ML estimates for real and hypothetical materials (not simulated directly):

When Lu2O2S (space group P63/mmc) (at 300 K) is calculated with ML-r2SCAN, the off-diagonal contribution to lattice thermal conductivity in percent is 1.1.

We ran ML-r2SCAN+U on Sr2CdCo6O12 (space group Pnma) (at 300 K) and found that its off-diagonal contribution to lattice thermal conductivity in percent is 5.9.

We ran ML-r2SCAN on Si2MgO6 (space group P42/mnm) (at 300 K) and found that its off-diagonal contribution to lattice thermal conductivity in percent is 2.8.

When BeZnSe2 (space group Cm) (at 300 K) is calculated with ML-r2SCAN+rVV10, the off-diagonal contribution to lattice thermal conductivity in percent is 0.5.

When InFe2CoF11 (space group P21/m) (at 300 K) is calculated with ML-r2SCAN+U, the off-diagonal contribution to lattice thermal conductivity in percent is 23.1.

We ran ML-r2SCAN+U on In2AlVO6 (space group R3) (at 300 K) and found that its off-diagonal contribution to lattice thermal conductivity in percent is 4.6.

When NaMgCrF6 (space group P-31c) (at 300 K) is calculated with ML-r2SCAN+U, the off-diagonal contribution to lattice thermal conductivity in percent is 10.5.

We ran ML-r2SCAN on TcIrSi3 (space group Pna21) (at 300 K) and found that its off-diagonal contribution to lattice thermal conductivity in percent is 8.9.

We ran ML-r2SCAN+rVV10 on Ag2HgGeTe3S (space group Cm) (at 300 K) and found that its off-diagonal contribution to lattice thermal conductivity in percent is 26.7.

When GaGeSe (space group R-3m) (at 300 K) is calculated with ML-r2SCAN+rVV10, the off-diagonal contribution to lattice thermal conductivity in percent is 0.3.

We ran ML-r2SCAN on Ca3Hf21BiRhPb3O51 (space group P-1) (at 300 K) and found that its off-diagonal contribution to lattice thermal conductivity in percent is 32.0.

We ran ML-r2SCAN on HfTiO4 (space group I-4m2) (at 300 K) and found that its off-diagonal contribution to lattice thermal conductivity in percent is 7.0.